Surrogate-model predictions

Within ML-r2SCAN, diffusion of the S_Si-Vac_Si complex in 3C-SiC in #216 (2- charge state) is found to have a migration barrier of 4.33 eV.
Within ML-predicted HSE06, Si on Hf's site next to W on Hf's site in HfO2 in Pca21 (remark: shallow levels aren't counted) is found to have an E(6-/8-) - E_VBM of 5.94 eV.
Within ML-predicted HSE06, the lithium–phosphorus complex (Li_i–P_Si) in α-quartz SiO2 is found to have an association energy (P_Si′ + Li_i^• → (P_Si–Li_i)^×, energy released on pairing) of 2.1 eV.
Zr on Sc's site next to interstitial Co in cubic Sc2O3 in Ia-3 was studied in ML-estimated HSE06 (remark: shallow levels aren't counted), where its E(-/2-) - E_VBM equals 5.54 eV.
Within estimated HSE06, Mo on Ga's site next to interstitial Ga in β-Ga2O3 in C2/m (remark: shallow levels aren't counted) is found to have an E(+/-) - E_VBM of 4.15 eV.
The fluorine–nitrogen complex (F_i–N_O) in α-quartz GeO2 was studied in ML-estimated HSE06 (remark: shallow levels aren't counted), where its E(0/-) - E_VBM equals 3.62 eV.
The vacancy–zirconium complex (VAs–ZrB) in cubic BAs in #216 was studied in ML-HSE06 (remark: shallow levels aren't counted), where its E(2+/+) - E_VBM equals 0.04 eV.
The beryllium–boron complex (BeAl–BAl) in θ-Al2O3 in #12 was studied in estimated HSE06, where its association energy (neutral pair from neutral constituents, energy released on pairing) equals 0.37 eV.
The fluorine–tellurium complex (F_i–Te_C) in cubic diamond (C) was studied in estimated HSE06 (remark: shallow levels aren't counted), where its E(+/0) - E_VBM equals 3.88 eV.
The sodium–nitrogen complex (Na_i–N_i) in diamond cubic Si was studied in ML-HSE06 (remark: shallow levels aren't counted), where its E(+/0) - E_VBM equals 0.26 eV.
The tantalum–tantalum complex (TaZr–TaZr) in monoclinic ZrO2 in #14 was studied in ML-estimated HSE06, where its association energy (neutral pair from neutral constituents, energy released on pairing) equals 0.16 eV.
Within ML-estimated HSE06, the cobalt–silicon complex (Co_i–Si_Ti) in anatase TiO2 in #141 (remark: shallow levels aren't counted) is found to have an E(3+/2+) - E_VBM of 1.54 eV.